{"compound": "SrLaAg2Bi", "space_group": "I-4m2", "method": "ML-r²SCAN", "heat of formation [eV per atom]": -0.51}
{"compound": "chalcopyrite MgSiSb2", "system": "Cu substitutional on Mg, in the growth that favours it most", "method": "ML-r2SCAN with HSE06 band edges", "remark": "further charges may be stable", "formation energy with the Fermi level at midgap [eV]": 0.38}
{"compound": "In4Ga5Cr", "space_group": "R-3m", "method": "ML-r²SCAN", "incompressibility [GPa]": 54}
{"compound": "Al(111) on a Nb2C(0001) substrate", "method": "ML-r2SCAN+rVV10", "remark": "this method failed a lab check", "work of separation [J/m²]": 4.01}
{"compound": "AgCa8Ge3", "space_group": "Pm-3m", "method": "ML-PBEsol", "modulus of elasticity in shear [GPa]": 23.3}
{"compound": "Ga4HgAs4S", "space_group": "R3m", "method": "ML-r2SCAN and r2SCAN+rVV10", "static ε_r": 14.9}
{"compound": "Zn5TeS4", "space_group": "R3m", "system": "at 300 K", "method": "ML-r2SCAN+rVV10", "isotopically pure lattice thermal conductivity [W/(m K)]": 12.8}
{"compound": "Sn2MnO4", "space_group": "P42/mbc", "method": "ML-r²SCAN", "estimated bandgap energy [eV]": 0.88}
{"compound": "Ga0.64Hf0.26Sn0.1O1.68 glass", "method": "ML-r2SCAN+rVV10", "remark": "a learned potential made the glass", "modulus of elasticity in tension [GPa]": 127}
{"compound": "Hf3SiGe4O12", "space_group": "R3m", "method": "ML-HSE06", "remark": "without LO-TO splitting", "ω_max(Γ) [cm-1]": 930}
{"compound": "Sc3AuZn2", "space_group": "P-3m1", "method": "ML-r²SCAN", "ħω_p [eV]": 3.80}
{"compound": "Zr(0001) on C(111) (diamond structure)", "method": "ML-r2SCAN+rVV10 with HSE06 band edges", "E_c − E_F at the interface [eV]": 3.98}
{"compound": "I4/mcm Ta2B(101) on Cmc21 Si2N2O(110)", "method": "ML-r2SCAN+rVV10 with HSE06 band edges", "remark": "this method failed a lab check", "E_c − E_F at the interface [eV]": 3.45}
{"compound": "PbCO3 (lead carbonate)", "space_group": "P63mc", "system": "neutral O vacancy, O-rich", "method": "ML-r²SCAN", "defect formation energy [eV]": 3.95}
{"compound": "HgMg3Te4", "space_group": "P-43m", "system": "I substitutional on Te, in the growth that favours it most", "method": "ML-r2SCAN+rVV10 with HSE06 band edges", "remark": "further charges may be stable", "formation energy with the Fermi level at midgap [eV]": 0.41}
{"compound": "In0.125Ga0.875As0.6875P0.3125/InSb heterostructure on InP(001)", "method": "ML-HSE06 + SOC", "remark": "this method failed a lab check", "valence-band offset (In0.125Ga0.875As0.6875P0.3125 minus InSb) [eV]": -1.02}